ML estimates for materials that may not exist (not first-principles results).

an ML model of a dielectric-dependent hybrid+SOC run on NaSbO3/KNb0.5Sb0.5O3 on La0.5Y0.5ScO3(001) (remark: this method failed a lab check) finished: electron barrier from the first layer into the second = 1.75 eV
an ML model of a dielectric-dependent hybrid+SOC run on LaAl0.5Sc0.5O3/KNb0.75Sb0.25O3 on KTaO3(001) (remark: this method failed a lab check) finished: electron barrier from the first layer into the second = -3.26 eV
an ML model of a dielectric-dependent hybrid+SOC run on PbHfO3/YScO3 on PbHf0.25Ti0.75O3(001) (remark: this method failed a lab check) finished: electron barrier from the first layer into the second = 2.67 eV
an ML model of a dielectric-dependent hybrid+SOC run on β-Lu1.5In0.25Ga0.25O3/β-(Al0.125Ga0.875)2O3 on β-Al0.25Ga1.75O3(−201) (remark: this method failed a lab check) finished: electron barrier from the first layer into the second = -0.79 eV
an ML model of a dielectric-dependent hybrid+SOC run on NaNbO3/SrHf0.25Ti0.75O3 on PbHf0.25Ti0.75O3(001) (remark: this method failed a lab check) finished: electron barrier from the first layer into the second = 0.41 eV
an ML model of a dielectric-dependent hybrid+SOC run on LaGaO3/BiInO3 on SrTiO3(001) (remark: this method failed a lab check) finished: electron barrier from the first layer into the second = -1.21 eV
an ML model of a dielectric-dependent hybrid+SOC run on SrSnO3/BiSc0.25In0.75O3 on Ba0.5Sr0.5TiO3(001) (remark: this method failed a lab check) finished: electron barrier from the first layer into the second = 0.69 eV
an ML model of a dielectric-dependent hybrid+SOC run on β-In0.5Ga1.5O3/β-In0.25Ga1.75O3 on β-Ga2O3(−201) (remark: this method failed a lab check) finished: electron barrier from the first layer into the second = 0.12 eV
an ML model of a dielectric-dependent hybrid+SOC run on NaNbO3/SrSn0.25Ti0.75O3 on PrScO3(001) (remark: this method failed a lab check) finished: electron barrier from the first layer into the second = 0.47 eV
an ML model of a dielectric-dependent hybrid+SOC run on YLuO3/KNbO3 on BiScO3(001) (remark: this method failed a lab check) finished: electron barrier from the first layer into the second = -3.67 eV
an ML model of a dielectric-dependent hybrid+SOC run on KTaO3/PbZrO3 on BaSnO3(001) (remark: this method failed a lab check) finished: electron barrier from the first layer into the second = 0.67 eV
an ML model of a dielectric-dependent hybrid+SOC run on PbSnO3/BaTiO3 on LaGaO3(001) (remark: this method failed a lab check) finished: electron barrier from the first layer into the second = -0.27 eV
an ML model of a dielectric-dependent hybrid+SOC run on β-(In0.125Ga0.875)2O3/β-ScInO3 on β-Al0.5In0.25Ga1.25O3(010) (remark: this method failed a lab check) finished: electron barrier from the first layer into the second = 0.56 eV
an ML model of a dielectric-dependent hybrid+SOC run on KTaO3/LaAl0.5Y0.5O3 on SrHfO3(001) (remark: this method failed a lab check) finished: electron barrier from the first layer into the second = 2.89 eV
an ML model of a dielectric-dependent hybrid+SOC run on CaZrO3/PbTiO3 on SrTiO3(001) (remark: this method failed a lab check) finished: electron barrier from the first layer into the second = -2.32 eV
an ML model of a dielectric-dependent hybrid+SOC run on β-AlGaO3/β-Al1.5In0.25Ga0.25O3 on β-Al0.75In0.25GaO3(010) (remark: this method failed a lab check) finished: electron barrier from the first layer into the second = -0.13 eV
an ML model of a dielectric-dependent hybrid+SOC run on BaSn0.75Ti0.25O3/Ba0.5Sr0.5HfO3 on LaLuO3(001) (remark: this method failed a lab check) finished: electron barrier from the first layer into the second = 1.90 eV
an ML model of a dielectric-dependent hybrid+SOC run on PbSn0.25Ti0.75O3/AgTa0.5Nb0.5O3 on NaNbO3(001) (remark: this method failed a lab check) finished: electron barrier from the first layer into the second = -0.15 eV
an ML model of a dielectric-dependent hybrid+SOC run on YGa0.25Sc0.75O3/La0.5Y0.5ScO3 on Ba0.5Sr0.5ZrO3(001) (remark: this method failed a lab check) finished: electron barrier from the first layer into the second = -0.08 eV
an ML model of a dielectric-dependent hybrid+SOC run on LaInO3/BiScO3 on LaScO3(001) (remark: this method failed a lab check) finished: electron barrier from the first layer into the second = -0.81 eV
an ML model of a dielectric-dependent hybrid+SOC run on β-AlIn0.25Ga0.75O3/β-Al1.5In0.25Ga0.25O3 on β-Ga2O3(010) (remark: this method failed a lab check) finished: electron barrier from the first layer into the second = 0.35 eV
an ML model of a dielectric-dependent hybrid+SOC run on β-Ga2O3/β-(Al0.125Ga0.875)2O3 on β-Al1.5In0.25Ga0.25O3(−201) (remark: this method failed a lab check) finished: electron barrier from the first layer into the second = 0.19 eV
an ML model of a dielectric-dependent hybrid+SOC run on KTaO3/CaZrO3 on Ba0.5Pb0.5ZrO3(001) (remark: this method failed a lab check) finished: electron barrier from the first layer into the second = 1.92 eV
an ML model of a dielectric-dependent hybrid+SOC run on KTa0.25Sb0.75O3/YScO3 on LaAl0.25In0.75O3(001) (remark: this method failed a lab check) finished: electron barrier from the first layer into the second = 3.95 eV